Note: every value here is a machine-learned estimate of the named method's result; none was calculated or measured. Some random noise has been added.

For the dopant segregation energy (positive if the dopant prefers the semiconductor interior to every interface site) for bismuth on a host lattice site at an interface site in the trinickel silicide (Cu3Au type)/SiGe(001) stack (remark: an idealized interface), the ML-r2SCAN value is -0.78 eV.
Checked the ML-r2SCAN interfacial work of separation for bismuth(0001) on Sc-terminated scandium diboride (0001) with silicon at a dose of 5.4e14 cm^-2 between them (remark: not checked against measurements) and got about 1.0 J/m^2.
Question: For Mo on Ge's site next to interstitial Fe in diamond-cubic Ge (Fd-3m), what is the binding energy (isolated defects minus complex) for neutral pair from neutral constituents in ML-HSE06? Answer: about 1.96 eV.
The ML-HSE06 binding energy (positive means attraction) for neutral defects for the Sc–Zr complex (Sc_Al–Zrᵢ) in alpha-Al₂O₃ (R3̄c, #167) is 1.20 eV.
What does ML-HSE06 give for the defect-defect binding energy of a complex of substitutional tellurium on the Se site and chromium occupying one W site at nearest-neighbour separation in ML tungsten diselenide (remark: all defects neutral)? 0.30 eV.
For the cumulative binding energy of the vacancy-dopant cluster In2GeV in Si (remark: all defects neutral), ML-HSE06 yields 4.1 eV.
Question: For an extra scandium atom between lattice sites sitting between the a-Ti$_{0.6}$Zn$_{0.4}$O$_{1.6}$ film and the SiGe(001) surface (remark: an idealized interface; a learned potential made the glass), what is the segregation energy per dopant atom in ML-r2SCAN? Answer: about -4.74 eV.
The ML-HSE06 prediction for the E_bind (neutral pair from neutral constituents, positive = bound) of interstitial Li next to interstitial Na in BN (F-43m) is about 1.9 eV.
Modelling the complex formed when interstitial molybdenum joins a cluster of one Bi substituted next to a vacancy in elemental silicon with ML-HSE06, one finds that the trap binding energy (last interstitial only, all species neutral, positive if trapped) is about 2.2 eV.
For reference, the ML-r2SCAN+rVV10 separation energy per unit area (after relaxation, impurity kept on the side that minimizes the energy) for a film of calcium(001) on WC-terminated ditungsten carbide (110) with aluminum at an areal density of 12.5 nm^-2 at the interface (remark: this method has passed no lab check, and failed one on pairs that react) is 2.35 J/m^2.
According to ML-r2SCAN, the best-site segregation energy for chromium on silicon(001) with the indium-on-Si substitution at the interface (remark: an idealized interface) equals about -1.2 eV.
For Ag on Sn's site next to interstitial Zn in alpha-SnO (P4/nmm), we find the ML-HSE06 binding energy (positive if they attract) (between neutral defects) to be about 2.2 eV.
For a system consisting of the Mn–Sb complex (Mn(Ge)–Sb(Ge)) in α-Ge, the ML-HSE06 E_bind for neutral pair from neutral constituents (positive means attraction) is 1.8 eV.
